Estimated by a model fitted to DFT

1. TiO2 [I41/amd], Co migration by the interstitial mechanism, anatase, charge +1: surrogate r2SCAN migration enthalpy 0.88 eV
2. monoclinic HfO2, Si on Hf's site next to interstitial Be: estimated HSE06 binding energy (positive if they attract) (Si_Hf(-1) + Be_i(0) → Si_Hf–Be_i(-1)) 1.63 eV
3. bixbyite In2O3, S_O-O_i complex: ML-predicted HSE06 binding energy of the pair in charge state +5 2.06 eV
4. wurtzite ZnO [P63mc], nearest-neighbour pair of a single Zn interstitial and substitutional Zr on the Zn site: ML-HSE06 binding energy of the complex formed via Zr_Zn(+2) + Zn_i(+2) → Zr_Zn–Zn_i(+4) -1.74 eV
5. SiC, +3 state of interstitially diffusing Ti, 3C: ML-estimated r2SCAN energy barrier for diffusion (excluding formation) 2.7 eV
6. alpha-Ge, single Cu interstitial in the first coordination shell of a vacancy on the Ge sublattice: surrogate HSE06 binding energy (positive if they attract) (v_Ge(-4) + Cu_i(+1) → v_Ge–Cu_i(-3)) 1.71 eV
7. 2H-WSe2, complex of a Ba atom occupying a W site and interstitial H: ML-predicted HSE06 neutral binding energy 1.66 eV
8. diamond (C), substitutional Sn on the C site immediately neighbouring a single Be interstitial: surrogate HSE06 binding energy of the neutral pair 0.38 eV
9. monoclinic ZrO2 [P21/c], complex of the Nb_Zr substitutional defect and Mo substituting for Zr at nearest-neighbour separation: ML-HSE06 (remark: shallow levels aren't counted) ε(-1/-2) measured down from the conduction band edge 0.51 eV
10. β-Si3N4 [P63/m], Mg on Si's site next to interstitial N: ML-estimated HSE06 (remark: shallow levels aren't counted) -3/-5 level below the conduction band minimum 1.05 eV
11. wurtzite GaN [P63mc], complex of Sc occupying one Ga site and substitutional Ca on the Ga site at nearest-neighbour separation: ML-HSE06 (remark: shallow levels aren't counted) transition level above valence band (0/-1) 0.52 eV
12. rhombohedral perovskite LaAlO3, complex of Sn on the Al site and a Zr atom occupying an Al site: ML-estimated HSE06 (remark: shallow levels aren't counted) transition level above valence band (+2/+1) 4.77 eV
13. α-quartz SiO2 [P3221], Li on Si's site next to S on O's site: surrogate HSE06 (remark: shallow levels aren't counted) thermodynamic +2/+1 level above the valence band 2.67 eV
14. cassiterite (SnO₂), W at the Sn position paired with interstitial vanadium: surrogate HSE06 pair binding energy (energy released on pairing) for (W_Sn-vanadiumᵢ)⁺ from W_Sn⁰ + vanadiumᵢ⁺ 0.92 eV
15. zinc-blende InP [F-43m], nearest-neighbour pair of the B-on-In substitution and one F atom in an interstitial position: surrogate HSE06 (remark: shallow levels aren't counted) transition level above valence band (+1/0) 0.48 eV
16. zinc-blende GaAs, Cu_i interstitial beside carbon replacing an arsenic atom: estimated HSE06 fixed-charge binding energy (q = 0) 0.53 eV
17. bulk 2H-WS2, B substituting for W immediately neighbouring Ge at a site normally held by W: ML-HSE06 association energy for B_W(0) + Ge_W(0) → B_W–Ge_W(0) 0.36 eV
18. InGaAs2 [P-4m2], ruthenium migration by the interstitial mechanism, ordered zinc-blende, charge 0: surrogate HSE06 migration barrier 0.64 eV
19. theta-Al2O3 [C2/m], Li on the Al site next to Ni substituting for Al: surrogate HSE06 binding energy of the pair in charge state 0 0.73 eV
20. wurtzite BeO, N on O's site next to Re on Be's site: ML-HSE06 (remark: shallow levels aren't counted) E(+1/0) − E_VBM 4.91 eV
21. wurtzite AlN, Sr in place of one Al atom beside substitutional Mn on the Al sublattice: estimated HSE06 binding energy (positive if they attract) (between neutral defects) 1.09 eV
22. InGaZnO4 [P2/m], one Hf atom in place of a host In atom as a nearest neighbour of W substituting for Zn, an ordered alloy: ML-HSE06 reaction energy gain for Hf_In(+1) + W_Zn(+4) → Hf_In–W_Zn(+5) -0.9 eV
23. rutile GeO2, vacancy-mediated C_O (V_O partner) in the 0 charge state: surrogate r2SCAN migration barrier 2.84 eV
24. cubic BN, magnesium atom occupying a boron site beside a carbon atom occupying a nitrogen site: estimated HSE06 (remark: shallow levels aren't counted) transition level for -1/-2 relative to the VBM 2.93 eV
25. orthorhombic Si2N2O, Hf_Si substitution paired with Sn at a Si site: surrogate HSE06 neutral-state association energy 0.02 eV
26. diamond cubic Si [Fd-3m], substitutional F on the Si site adjacent to Sb at a site normally held by Si: ML-HSE06 (remark: shallow levels aren't counted) ε(+1/0) measured down from the conduction band edge 0.64 eV
27. rock-salt MgO, substitutional Cl on the O site and one K atom in place of a host Mg atom on neighbouring sites: ML-predicted HSE06 binding energy with the Fermi level at mid-gap 0.72 eV
28. cubic BAs [F-43m], F substituting for As paired with a missing B atom: ML-predicted HSE06 pair binding energy at total charge -1 3.37 eV
29. molybdenite (MoS2) [P63/mmc], Ga on Mo's site next to Nb on Mo's site: ML-predicted HSE06 binding energy with pair and constituents neutral 0.16 eV
30. zinc-blende GaSb, vacancy left by a missing Ga atom directly beside Ti on the Ga sublattice: surrogate HSE06 binding energy of the pair in charge state 0 0.4 eV
31. HfZrO4 [Pc], As_Hf-Sc_Hf complex, an ordered alloy: ML-estimated HSE06 (remark: shallow levels aren't counted) ε(0/-2) − E_V 3.56 eV
32. ZnTe, Hf(i)^+4, zinc-blende: ML-predicted HSE06 diffusion barrier 1.73 eV